Predictions of a model fitted to DFT for known or invented materials (not simulated directly):

formula; symmetry; case; functional; remark; result
Sr3Zn2; P4132; Sr migration by the vacancy mechanism, path: the easiest; ML-r²SCAN on a learned potential's paths; -; migration energy ΔE_m 0.34 eV
Ta2O5; P21/m; at 300 K; ML-r²SCAN+rVV10; -; κ_L (isotopically pure) 8.4 W m⁻¹ K⁻¹
La4Sb3Se; Cmmm, no. 65; -; ML-GGA-PBEsol; -; ρ(300 K) 25.3 μΩ·cm
Hf2SiO6; C2/c, no. 15; -; ML-r²SCAN; -; static relative permittivity 14.1
La16AlBi10N7; Cmcm, no. 63; -; ML-r²SCAN+rVV10; -; Drude plasma energy ħΩ_p 0.71 eV
WSSe monolayer (Se side down) on a rhodium (110) electrode; -; -; ML-r²SCAN+rVV10 with HSE06 band edges; this method failed a lab check; Φ_Bn 1.08 eV
cubic LaPb3 (100)/corundum-type chromia (0001); -; -; ML-r²SCAN+rVV10 with HSE06 band edges; this method failed a lab check; Φ_Bn 1.47 eV
SrGeS3; P-1, no. 2; neutral V_Ge center, Ge-rich limit; ML-r²SCAN; -; E_f 2.33 eV
LaV3O9; P21/m, no. 11; W_V center; an ML model of the study of a defect (r²SCAN, against HSE06's band edges); further charges may be stable; defect formation energy at mid-gap under the most favorable growth conditions 0.22 eV
a-(Ga2O3)0.418(GeO2)0.369(WO3)0.142(SiO2)0.071; -; -; ML-r²SCAN with HSE06's shift; "a learned potential made the glass; this method failed a lab check"; predicted optical gap E_opt from Tauc extrapolation 4.25 eV
anti-Ruddlesden–Popper Ca4Bi2O; -; Tm_Ca center, in the growth regime where the defect forms most readily; ML-r²SCAN+rVV10 with HSE06 band edges; further charges may be stable; energy of defect formation with the Fermi level at the gap centre -0.01 eV
a-Ti0.92Zr0.08O1.172N0.552; -; -; ML-r²SCAN+rVV10; a learned potential made the glass; E_form -2.66 eV/atom
Ag2BaSiTe4; I-42m; (001) surface; ML-r²SCAN; -; ionization energy 4.98 eV
hexagonal LaZn5 (10-10)/β-TeO3 (01-12); -; -; ML-r²SCAN+rVV10 with HSE06 band edges; this method failed a lab check; Φ_Bn -0.35 eV
TaTiGaC; P63mc; -; ML-r²SCAN; -; Drude plasma energy ħΩ_p 3.81 eV
Hf12V3RuRh8(10-11) surface; R3m, no. 160; -; ML-r²SCAN; -; workfunction 3.66 eV